Estimates, from a fitted model

# ML-estimated formation enthalpy [eV/atom]; ML-estimated thermal conductivity [W/m·K]; ML-estimated Debye temperature [K]
Dy1.98Ce0.02O3 -3.89, 7.2, 383
CoBr3 -0.59, 1.28, 147
AsI5 -0.06, 0.64, 101
Tb2Pt3Si5 -0.98, 11.4, 340
Cs4OsPd2I16 -0.72, 0.471, 94.0
Cu2Sn -0.05, 90, 289
MoN2 -0.25, 56, 745
K6Ti3SiO11 -2.79, 1.45, 388
AuS -0.04, 4.08, 143
V3Cr2H3O9 (#176) -2.14, 5.2, 556
Eu2Ge2O7 -2.72, 4.37, 386
In0.88Bi0.12 -0.05, 24.6, 109
CaPt -0.86, 92, 230
V1.98Ho0.02O5 -2.32, 3.47, 439
CeCrSn3 -0.44, 1.94, 192
Sn3Pd2 -0.51, 28.9, 219
GdCoO3 -2.59, 5.6, 463
MnCl4 -0.97, 1.53, 188
Rb5Ca2Te3F21 -2.86, 0.67, 218
Mg5TaN5 -1.11, 4.02, 586
Te3Co2Se8 -0.18, 1.15, 192
H4N2O (#139) -0.29, 2.09, 342
OsSn3 (P42/mnm) -0.07, 5.7, 265
Ce21Si25 -0.78, 3.04, 297
WCr2 0.05, 55, 471
Cs2Cd3Br8 -1.40, 0.421, 122
Zn2S -0.54, 2.91, 295
ordered Sn0.5Si0.5O2 -2.50, 19.6, 571
K2SO3 -1.95, 1.45, 294
Lu2Si3O9 -3.48, 5.4, 487
Ti2Si -0.72, 30.7, 591
Be3P2 (#142) -0.49, 21.0, 766